# Values estimated by a neural network for possibly hypothetical materials (not first-principles results)

When Pr5CuBi3 (No. 189) is calculated with ML-r²SCAN+rVV10, the transverse contraction ratio is 0.291.
When Ru3Zn7 (No. 12) is calculated with ML-r2SCAN, the transverse contraction ratio is 0.329.
We ran ML-r2SCAN on La4SiTeS2 (No. 10) and found that its transverse contraction ratio is 0.263.
We ran ML-r2SCAN on Ti3Ni2Ta (No. 10) and found that its transverse contraction ratio is 0.382.
We ran ML-r²SCAN+U on Y3Nb2V3W2O18 (No. 102) and found that its transverse contraction ratio is 0.302.
We ran ML-r2SCAN on Ba2LaIrO6 (No. 225) and found that its transverse contraction ratio is 0.342.
We ran ML-r2SCAN on TaNbMo4 (No. 65) and found that its transverse contraction ratio is 0.305.
When Zn2Ti2SnO7 (No. 63) is calculated with ML-r2SCAN, the transverse contraction ratio is 0.327.
We ran ML-r2SCAN on Y5Ge2Sb2 (No. 64) and found that its transverse contraction ratio is 0.268.
When HfPd5Bi2 (No. 139) is calculated with ML-r2SCAN, the transverse contraction ratio is 0.318.
When GeMoO5 (No. 54) is calculated with ML-r²SCAN+U, the transverse contraction ratio is 0.265.
When Y3PdGa3Si2 (No. 189) is calculated with ML-r2SCAN, the transverse contraction ratio is 0.285.
When Ga4CoAu (C2/c) is calculated with ML-r2SCAN, the transverse contraction ratio is 0.367.
We ran ML-r2SCAN on Ca2Al3 (No. 166) and found that its transverse contraction ratio is 0.204.
When U2Ag6Pd (No. 164) is calculated with ML-r2SCAN, the transverse contraction ratio is 0.377.
We ran ML-r2SCAN on LaRu2Zn2H (No. 123) and found that its transverse contraction ratio is 0.310.
We ran ML-r2SCAN on Fe4Ru5 (No. 139) and found that its transverse contraction ratio is 0.298.
We ran ML-r2SCAN on NiPdCu3 (No. 2) and found that its transverse contraction ratio is 0.355.
When Li2PbI2Cl2 (No. 139) is calculated with ML-r²SCAN+rVV10, the transverse contraction ratio is 0.275.
When PaNi5 (Cmmm) is calculated with ML-r2SCAN, the transverse contraction ratio is 0.337.
When Mg4Al15PPd (No. 189) is calculated with ML-r2SCAN, the transverse contraction ratio is 0.331.
We ran ML-r2SCAN on YCu2Ti2 (I4/mmm) and found that its transverse contraction ratio is 0.324.
We ran ML-r2SCAN on La2WO6 (No. 14) and found that its transverse contraction ratio is 0.306.
We ran ML-r²SCAN+rVV10 on K2AgI3 (No. 148) and found that its transverse contraction ratio is 0.317.